Surrogate-model predictions

Formula, Symmetry, Case, Theory, Result
α-quartz SiO2, P3221, interstitial Cu with Fe at a site normally held by Si as its nearest neighbour, ML-predicted HSE06, binding energy for E_F pinned at the valence band's top -0.32 eV
C, Fd-3m, H at an interstitial site in the first coordination shell of Ag on the C sublattice, ML-predicted HSE06, binding energy in the neutral charge state 3.53 eV
bulk 2H-MoS2, -, substitutional Ga on the Mo site adjacent to Zr occupying one Mo site, surrogate HSE06, neutral-state association energy 0.58 eV
cuprite (Cu2O), -, C replacing an O atom next to Cl in place of one O atom, ML-HSE06, binding energy (positive if they attract) (C_O(0) + Cl_O(+1) → C_O–Cl_O(+1)) 0.28 eV
anatase TiO2, I41/amd, C_i defect and the Nb_Ti substitutional defect side by side, estimated HSE06, binding energy in the neutral charge state 0.38 eV
wurtzite AlN, -, nearest-neighbour configuration of a single W atom replacing Al and a vacancy on the N sublattice, ML-estimated HSE06, pair binding energy (W_Al(+3) + v_N(+1) → W_Al–v_N(+4)) -1.15 eV
diamond-cubic Ge, Fd-3m, "nearest-neighbor pair of an extra, interstitial O atom and a Cl atom at an interstitial site", ML-HSE06, pair binding energy for a Fermi level at the conduction band's bottom 0.51 eV
monoclinic ZrO2, P21/c, complex of the K-on-Zr substitution and Ge substituting for Zr at nearest-neighbour separation, ML-estimated HSE06, binding energy when E_F lies at the conduction band's bottom -0.57 eV
diamond cubic Si, Fd-3m, complex of one Ag atom in place of a host Si atom and substitutional Pd on the Si site at nearest-neighbour separation, surrogate HSE06, binding energy (positive if they attract) (Fermi level at the conduction band's bottom) 1.44 eV
4H-SiC, -, nearest-neighbor pair of a Mn interstitial and interstitial C, ML-HSE06, complex binding energy for total charge +1 2.79 eV
bulk 2H-WS2, -, substitutional N on the S sublattice beside Al substituting for W, estimated HSE06, binding energy for all-neutral constituents 0.2 eV
α-Al2O3, -, La on Al's site next to Sn on Al's site, ML-predicted HSE06, reaction energy gain for La_Al(0) + Sn_Al(-1) + e⁻ → La_Al–Sn_Al(-2) 0.39 eV
beta-Ga2O3, -, Ti on Ga's site next to interstitial N, estimated HSE06, binding energy for Ti_Ga(+1) + N_i(+1) → Ti_Ga–N_i(+2) -0.31 eV
β-Si3N4, -, Hf_Si-Na_Si pair, ML-HSE06, binding energy (positive if they attract) (between neutral defects) 0.58 eV
zinc-blende GaAs, F-43m, complex of Ge in place of one Ga atom and Si replacing a Ga atom, estimated HSE06, binding energy (positive if they attract) (Ge_Ga(+1) + Si_Ga(+1) → Ge_Ga–Si_Ga(+2)) -0.29 eV
InGaZnO4, P2/m, "nearest-neighbour configuration of the F-on-O substitution and W substituting for Zn, an ordered alloy", estimated HSE06, binding energy (positive if they attract) (F_O(+1) + W_Zn(+1) + e⁻ → F_O–W_Zn(+1)) -0.13 eV